{"compound": "Au(001) on K-ended KMgF3(001) (cubic perovskite structure)", "method": "ML-r2SCAN+rVV10 with HSE06 band edges", "electron barrier [eV]": 5.96}
{"compound": "Cu (001) on a LaGaO₃ (120) substrate", "method": "ML-r2SCAN+rVV10 with HSE06 band edges", "electron barrier [eV]": 2.34}
{"compound": "Ni (001) on a Ca-terminated CaTiO₃ (010) substrate", "method": "ML-r2SCAN+rVV10 with HSE06 band edges", "electron barrier [eV]": 0.99}
{"compound": "Al (111) on a CaZrO₃ (001) substrate", "method": "ML-r2SCAN+rVV10 with HSE06 band edges", "electron barrier [eV]": 1.17}
{"compound": "Rh (001) on a β-gallia-type Ga₂O₃ (100) substrate", "method": "ML-r2SCAN+rVV10 with HSE06 band edges", "electron barrier [eV]": 0.72}
{"compound": "Cu(001) on BeO(11−20) (wurtzite structure)", "method": "ML-r2SCAN+rVV10 with HSE06 band edges", "electron barrier [eV]": 4.98}
{"compound": "La(001) on CaF2(110) (fluorite structure)", "method": "ML-r2SCAN+rVV10 with HSE06 band edges", "electron barrier [eV]": 2.15}
{"compound": "Li (110) on a LaAlO₃ (101̄0) substrate", "method": "ML-r2SCAN+rVV10 with HSE06 band edges", "electron barrier [eV]": 0.77}
{"compound": "Ga (010) on a TiO2-terminated BaTiO₃ (001) substrate", "method": "ML-r2SCAN+rVV10 with HSE06 band edges", "electron barrier [eV]": -0.02}
{"compound": "Pt(111) on GeO2(110) (rutile structure)", "method": "ML-r2SCAN+rVV10 with HSE06 band edges", "electron barrier [eV]": 0.97}
{"compound": "Pd (001) on a BeO (101̄0) substrate", "method": "ML-r2SCAN+rVV10 with HSE06 band edges", "electron barrier [eV]": 5.83}
{"compound": "Ir (111) on a BeO (112̄0) substrate", "method": "ML-r2SCAN+rVV10 with HSE06 band edges", "electron barrier [eV]": 5.76}
{"compound": "Tl (0001) on a CaO (001) substrate", "method": "ML-r2SCAN+rVV10 with HSE06 band edges", "electron barrier [eV]": 2.72}
{"compound": "Pt (001) on a La-terminated La₂SiO₅ (010) substrate", "method": "ML-r2SCAN+rVV10 with HSE06 band edges", "electron barrier [eV]": 3.33}
{"compound": "Os (0001) on a ZnO (112̄0) substrate", "method": "ML-r2SCAN+rVV10 with HSE06 band edges", "electron barrier [eV]": 0.21}
{"compound": "Al (111) on a BaO-terminated BaSnO₃ (001) substrate", "method": "ML-r2SCAN+rVV10 with HSE06 band edges", "electron barrier [eV]": -0.69}